A fitted model's guesses for real and hypothetical materials (not simulated directly)

When VAu on amorphous ZrO2 is calculated with ML-DFT (r2SCAN) (remark: a learned potential made the glass), the unrelaxed work of separation is 2.07 J/m².